Estimates from a network trained on simulations for materials that may not exist:

Ba2MgNi4Ge4 (P3); ML-r²SCAN; elastic shear modulus 33.8 GPa
a-Ti–Y–O (26.4 at.% Ti, 8.3 at.% Y and 65.3 at.% O); ML-r2SCAN+rVV10 (remark: a learned potential made the glass); E-modulus 123 GPa
Sn2Ni2AsP3O14 (C2/m); ML-r2SCAN+U (remark: without LO-TO splitting); highest optical phonon frequency at Γ 1176 cm^-1
VZn3Se4 (P-43m); ML-r²SCAN; m_h* 2.94 m_0
Al2Pd3Ta (P4/mmm); ML-r²SCAN; Drude plasma energy ħΩ_p 5.99 eV
Cr4CuGdSe8 (F-43m); ML-HSE; estimated electronic band gap 1.01 eV
perovskite GdGaO3(110)/tetragonal SnO(001); ML-r2SCAN+rVV10 (remark: this method failed a lab check); work per unit area to separate the interface into two free surfaces 0.53 J m⁻²
Ba5FeAl2 (Pbam); ML-r²SCAN; Drude plasma energy ħΩ_p 1.42 eV
Ca2FeCrS5 (Pmc21); ML-r2SCAN+U; bulk elastic modulus 56 GPa
a-In–Ga–Zn–Sn–O (13.6 at.% In, 9.6 at.% Ga, 8.4 at.% Zn, 8.4 at.% Sn and 60 at.% O); ML-r2SCAN+rVV10 (remark: a learned potential made the glass); formation energy -1.79 eV per atom
β-AlIn0.25Ga0.75O3/β-AlIn0.5Ga0.5O3 heterostructure on β-In0.5Ga1.5O3(001); an ML model of a dielectric-dependent hybrid + spin-orbit coupling (remark: this method failed a lab check); conduction band offset of the second layer with respect to the first layer -0.27 eV
a-LaGeSe (atomic ratio La:Ge:Se = 4:35:61); ML-r2SCAN+D3 (remark: a learned potential made the glass); formation energy -0.26 eV per atom
Mn4Co3Ni (I4/mmm), (103) surface; ML-r²SCAN; vacuum work function 4.05 eV
P63/mmc MnTe(11-20) on I-42d CuBS2(110); ML-r2SCAN+rVV10 with HSE06 band edges; valence band offset of the film with respect to the substrate 1.06 eV
a-Si–Na–Y–Ca–O (22.4 at.% Si, 10 at.% Na, 4.8 at.% Y, 2.8 at.% Ca and 59.9 at.% O); ML-r2SCAN+rVV10 (remark: a learned potential made the glass); formation energy -3.01 eV per atom
InAs/In0.75Al0.25As0.5P0.5 heterostructure on InP(001); ML-HSE06 + spin-orbit coupling (remark: this method failed a lab check); conduction band offset of the second layer with respect to the first layer 0.58 eV
SrZn2Rh9 (R-3m), (10-14) surface; ML-r²SCAN; E_surf 1.72 J m⁻²
Cu2Sb/CdS(0001) interface; ML-r²SCAN; interface energy 0.39 J m⁻²
bilayer Mo6RbSe6; ML-r2SCAN+rVV10 (remark: this method failed a lab check); energy per unit area required to separate the layers 0.332 J m⁻²
Ag2PdCs2 (R-3m), Pd diffusing interstitially, path: the easiest; ML-r2SCAN on a learned potential's paths; migration barrier 0.60 eV
cubic SrTiO3(100) covered by hexagonal InGaO3(11-20); ML-r2SCAN+rVV10 with HSE06 band edges; valence band offset of the film with respect to the substrate -0.46 eV
face-centered cubic Ag(100)/monoclinic Bi2Se3O10(100); ML-r2SCAN+rVV10 (remark: this method failed a lab check); work per unit area to separate the interface into two free surfaces 0.56 J m⁻²
Ti3Cu4/AlGaSb2(001) interface; ML-r2SCAN with HSE06 band edges (remark: this method failed a lab check); barrier height Φ_Bn 0.40 eV
CaGeN2 (Pca21), Ca vacancy; ML-HSE (remark: further charges may be stable); (0/−) charge transition level above the VBM 0.71 eV